# A fitted model's guesses for materials that may not exist (not simulated directly)

Q: What does an ML model of a dielectric-dependent hybrid + spin-orbit coupling give for β-Ga2O3/β-In0.5Ga1.5O3 on β-Al0.25In0.25Ga1.5O3(010) (remark: this method failed a lab check)?
A: The CBM of the second layer relative to the first layer is -0.43 eV.

Task: estimate the ML-DFT (r2SCAN) result for the (301) Y3Sn2 surface [P4/mbm, tetragonal].
Answer: specific surface energy 1.13 J m-2

Q: What does ML-r²SCAN+rVV10 give for a-Sb₀.₃₈Si₀.₃₃Te₀.₂₉ (remark: a learned potential made the glass)?
A: The density is 4.96 g/cm^3.

Task: estimate the ML-r²SCAN+rVV10 result for C17H18N2O [P21, monoclinic].
Answer: electron effective mass m* 6.1 m_e

Task: estimate the ML-DFT (r2SCAN) result for Sr18Mg2Ga4SbN19 [I-4, tetragonal].
Answer: electronic contribution to the dielectric constant from r2SCAN 5.73

Task: estimate the ML-r²SCAN+rVV10 with HSE06 band edges result for Pnma IrSi(010) on a P213 ZrOS(110) substrate (remark: this method failed a lab check).
Answer: Φ_Bn 0.99 eV

Q: What does ML-r²SCAN with HSE06 band edges give for a missing Si atom (v(Si)) in MnFe3Si6 [Pbcn, orthorhombic] (defect formation energy minimized over growth conditions) (remark: further charges may be stable)?
A: The ΔH_f (E_F = E_VBM + E_g/2) is 1.86 eV.

Task: estimate the ML-r²SCAN, quasi-harmonic to first order result for Mg8Zn8In8As5N5 [I-4m2, tetragonal].
Answer: r²SCAN orientation-averaged coefficient of linear thermal expansion at 300 K 15.0 ppm/°C

Q: What does ML-r²SCAN+rVV10 with HSE06 band edges give for P21/m MoTe2(001) on a Pm-3m SrZrO3(100) substrate (remark: this method failed a lab check)?
A: The Φ_Bn is 3.51 eV.

Task: estimate the ML-r²SCAN+rVV10 result for amorphous Si96La4 oxynitride with 35% N (remark: a learned potential made the glass).
Answer: density 2.77 g/cm^3

Task: estimate the ML-DFT (r2SCAN) result for the (010) Zr2NiB2 surface [Cmmm, orthorhombic].
Answer: specific surface energy 2.20 J m-2

Q: What does ML-r²SCAN+rVV10 give for amorphous Zn51Hf35Ta14 oxide (remark: a learned potential made the glass)?
A: The modulus of elasticity is 112 GPa.